A fitted model's guesses for known or invented materials (not simulated directly).

Formula; Functional; Unrelaxed W_sep [J m⁻²]
monolayer BiOBr on Cd(10-10); ML-r2SCAN+rVV10; 0.28
Ir(110)–SnO monolayer interface; ML-r2SCAN+rVV10; 2.95
monolayer TiS3 on Mo(111); ML-r2SCAN+rVV10; 5.39
In(101)–MoSe2 monolayer interface; ML-r2SCAN+rVV10; 0.44
monolayer MoSi2N4 on WSi2(110); ML-r2SCAN+rVV10; 0.39
monolayer WSi2N4 on V(110); ML-r2SCAN+rVV10; 1.09
Ir(110)–SnSe monolayer interface; ML-r2SCAN+rVV10; 3.77
ZrC(100)–α-In2Se3 monolayer (tetrahedral In down) interface; ML-r2SCAN+rVV10; 0.42
Cu(111)–α-In2Se3 monolayer (tetrahedral In down) interface; ML-r2SCAN+rVV10; 0.70
Rh(110)–InSe monolayer interface; ML-r2SCAN+rVV10; 1.97
monolayer HfSe2 on Cr(100); ML-r2SCAN+rVV10; 2.44
Re(0001)–WSe2 monolayer interface; ML-r2SCAN+rVV10; 1.17
CoSi2(111)–MoTe2 monolayer interface; ML-r2SCAN+rVV10; 0.42
monolayer ZrNCl on Pb(110); ML-r2SCAN+rVV10; 0.31
Pb(111)–PbI2 monolayer interface; ML-r2SCAN+rVV10; 0.25
TiS2–WSe2 monolayer interface; ML-r2SCAN+rVV10; 0.31
monolayer BiOCl on NbS2; ML-r2SCAN+rVV10; 0.22
monolayer ZrNCl on NbSe2; ML-r2SCAN+rVV10; 0.23
monolayer PdS2 on PtTe2; ML-r2SCAN+rVV10; 0.29
Sc(10-10)–WSe2 monolayer interface; ML-r2SCAN+rVV10; 2.05
ZrTe2–HfSe2 monolayer interface; ML-r2SCAN+rVV10; 0.24
ZrTe2–MoSe2 monolayer interface; ML-r2SCAN+rVV10; 0.27
Cu(100)–PdSe2 monolayer interface; ML-r2SCAN+rVV10; 2.01
HfSiS–PtSe2 monolayer interface; ML-r2SCAN+rVV10; 0.30
Ru(0001)–phosphorene monolayer interface; ML-r2SCAN+rVV10; 3.80
monolayer MoSe2 on Tl(0001); ML-r2SCAN+rVV10; 0.48
RuO2(110)–SnS monolayer interface; ML-r2SCAN+rVV10; 1.90
Ta2Se–BiOBr monolayer interface; ML-r2SCAN+rVV10; 0.27
monolayer α-In2Se3 (tetrahedral In down) on TiN(100); ML-r2SCAN+rVV10; 0.57
Re(0001)–BiOBr monolayer interface; ML-r2SCAN+rVV10; 0.57
monolayer PdSe2 on HfN(100); ML-r2SCAN+rVV10; 3.71
Cu3Au(111)–WSSe monolayer (S side down) interface; ML-r2SCAN+rVV10; 0.72